- Zr₂Rh₅GaB₂ (space group P4/mbm): ML-DFT (r2SCAN) resistivity–mean free path product along the best axis 6.29 ×10⁻¹⁶ Ω m²
- BaGeP₂O₈ (space group C2/m): ML-DFT (r2SCAN) Pugh's ratio B/G 1.48
- Sr₂NBr (space group R3̄m): ML-r2SCAN+rVV10 B 51 GPa
- ZnGeSO₆ (space group R3): ML-hybrid DFT (HSE06) estimated minimum direct energy gap 5.14 eV